Surrogate-model predictions for materials that may not exist (not calculations):

When Cr4ZnAlN2 (P-6m2, #187) is calculated with ML-r2SCAN meta-GGA, the ε_2 at 0.75 eV excluding the intraband (Drude) term is 32. We ran ML-r2SCAN meta-GGA on Sc2NiPd2 (Pm, #6) and found that its ε_2 at 0.75 eV excluding the intraband (Drude) term is 41. We ran ML-r2SCAN meta-GGA on SrAg8Ga4 (I4/mmm, #139) and found that its ε_2 at 0.75 eV excluding the intraband (Drude) term is 61. When Zn2Cd2Ni3Hg2Ir3 (P2/m) is calculated with ML-r2SCAN meta-GGA, the ε_2 at 0.75 eV excluding the intraband (Drude) term is 46. When Y7Mn4Ge4Te3Au (Immm, #71) is calculated with ML-r2SCAN meta-GGA, the ε_2 at 0.75 eV excluding the intraband (Drude) term is 18. We ran ML-r2SCAN+rVV10 on Ba2AgPdN (P4/mmm, #123) and found that its ε_2 at 0.75 eV excluding the intraband (Drude) term is 15. When La2SbO2 (I4/mmm, #139) is calculated with ML-r2SCAN meta-GGA, the ε_2 at 0.75 eV excluding the intraband (Drude) term is 0.8. We ran ML-r2SCAN+rVV10 on Pt2SnTe3 (Pm, #6) and found that its ε_2 at 0.75 eV excluding the intraband (Drude) term is 32. We ran ML-r2SCAN meta-GGA on Zn3Ge (I4/mmm) and found that its ε_2 at 0.75 eV excluding the intraband (Drude) term is 61. We ran ML-r2SCAN meta-GGA on Mg2Ag3Ga8 (C2/m, #12) and found that its ε_2 at 0.75 eV excluding the intraband (Drude) term is 88. When Sc2In3Al (Cmmm, #65) is calculated with ML-r2SCAN meta-GGA, the ε_2 at 0.75 eV excluding the intraband (Drude) term is 40. We ran ML-r2SCAN meta-GGA on Ca2Cu3Zn4In (P-4m2) and found that its ε_2 at 0.75 eV excluding the intraband (Drude) term is 54. We ran ML-r2SCAN meta-GGA on CaZr3Ag2Au4 (P31m, #157) and found that its ε_2 at 0.75 eV excluding the intraband (Drude) term is 38. When Cu6Zn5P (Immm, #71) is calculated with ML-r2SCAN meta-GGA, the ε_2 at 0.75 eV excluding the intraband (Drude) term is 56. We ran ML-r2SCAN meta-GGA on Ca3Au4Zn4 (Immm) and found that its ε_2 at 0.75 eV excluding the intraband (Drude) term is 58. When Y3RhIr2ZnAl2 (Amm2, #38) is calculated with ML-r2SCAN meta-GGA, the ε_2 at 0.75 eV excluding the intraband (Drude) term is 56. When Sc2RhSi (Amm2, #38) is calculated with ML-r2SCAN meta-GGA, the ε_2 at 0.75 eV excluding the intraband (Drude) term is 46. When PdAu2Se3 (Pmc2_1, #26) is calculated with ML-r2SCAN meta-GGA, the ε_2 at 0.75 eV excluding the intraband (Drude) term is 21. We ran ML-r2SCAN meta-GGA on BaNiZn11 (C2/m, #12) and found that its ε_2 at 0.75 eV excluding the intraband (Drude) term is 66. When Al3NiIn2 (Cmmm) is calculated with ML-r2SCAN meta-GGA, the ε_2 at 0.75 eV excluding the intraband (Drude) term is 62. When CaTa3Ti4V4Ni4 (P-6m2, #187) is calculated with ML-r2SCAN meta-GGA, the ε_2 at 0.75 eV excluding the intraband (Drude) term is 59. We ran ML-r2SCAN meta-GGA on YMg (Pm-3m, #221) and found that its ε_2 at 0.75 eV excluding the intraband (Drude) term is 14. When YPd2IrV4 (R-3m) is calculated with ML-r2SCAN meta-GGA, the ε_2 at 0.75 eV excluding the intraband (Drude) term is 53. We ran ML-r2SCAN meta-GGA on Ni2OsIr2 (C2/m) and found that its ε_2 at 0.75 eV excluding the intraband (Drude) term is 115.